formula  functional  remark  reversible work per unit area to separate the interface into two free surfaces [J/m²]
Sn(100) coating on Co-terminated FeSi-structured CoSi(111)  ML-r2SCAN+rVV10  this method failed a lab check  1.98